Machine-learned estimates follow: all values approximate what the named method would give, and none is a calculation or measurement. Some random noise has been added.

[surrogate r2SCAN] The segregation energy (final minus initial energy as the dopant leaves the semiconductor interior for the best interface site) for the Mn_i defect located at the SiGe(001)/NiAs (NiAs type) boundary (remark: an idealized interface) is -2.06 eV.
Within the surrogate HSE06 approximation, the pair stabilization energy (energy saved by combining two neutral defects into a neutral complex) for a complex of substitutional As on the Si site and Pd on the Si sublattice at nearest-neighbour separation in Si takes the value about 2.0 eV.
The table lists the surrogate HSE06 binding energy (neutral pair relative to its separate neutral parts, positive if bound) for a vacancy left by a missing Se atom paired with a single Zr interstitial at nearest-neighbour distance in zinc-blende ZnSe as 2.58 eV.
For the association energy (energy released on pairing, with all species neutral) for a complex of an interstitial Ni atom and one Li atom in an interstitial position at nearest-neighbour separation in germanium, the surrogate HSE06 value is about 1.3 eV.
The attachment energy (one extra neutral interstitial joining a neutral cluster, positive if bound) that surrogate HSE06 assigns to the Ni_i defect attached to a cluster of two In substituted next to a vacancy in germanium is about 2.3 eV.
Going by surrogate r2SCAN, the solute segregation energy (energy with the dopant at its preferred interface site less that with it in the semiconductor) for a single Ru interstitial at the junction of RhSi and Si(110) (remark: an idealized interface) should be -2.16 eV.
What does surrogate r2SCAN give for the segregation energy (dopant energy at the best interface site minus that inside the semiconductor) of an interface between BeAu and Si(111) containing As on the Si sublattice (remark: an idealized interface)? -0.50 eV.
This section concerns fluorite CaF2 with Na at a site normally held by Ca sitting right next to a single F vacancy, whose neutral-state binding energy in surrogate HSE06 is about 5.16 eV.
This section concerns a pair of adjacent defects in bulk hexagonal BN comprising the As-on-N substitution and one Br atom in place of a host N atom, whose pair dissociation energy (energy needed to split the neutral pair into isolated neutral defects) in surrogate HSE06 is about 2.08 eV.
For reference, the surrogate r2SCAN interfacial segregation energy for Nb at an interstitial site sitting between the Cr film and the SiGe(110) surface (remark: an idealized interface) is about -2.5 eV.
The value we adopt for the surrogate HSE06 binding energy (energy released when two neutral defects form a neutral pair) of Se at a site normally held by As paired with one Si atom in place of a host As atom at nearest-neighbour distance in InGaAs2 (P-4m2) is 0.7 eV.
Note that the surrogate HSE06 binding energy (separated minus paired, all defects neutral) for a complex of a single P atom replacing Si and Bi at a site normally held by Si at nearest-neighbour separation in α-quartz SiO2 is 3.3 eV.
